The (1 0 1) facet of tetragonal Zn3CdSi3P8 (I-42d) (from the bulk band edges) was studied in ML-HSE06, where its ionization potential equals 5.45 eV. Within ML-HSE06, the (1 0 -1) facet of monoclinic Ca4HgCl8 (C2/m) (from the bulk band edges) is found to have an ionization potential of 6.70 eV. Within ML-r²SCAN+rVV10, the (0 0 1) facet of monoclinic NiFeSe4 (P21/c) (from the bulk band edges) is found to have an ionization potential of 5.01 eV. The (0001) facet of trigonal Al3GaGe2Se8 (P-3m1) (from the bulk band edges) was studied in ML-r2SCAN, where its ionization potential equals 5.25 eV.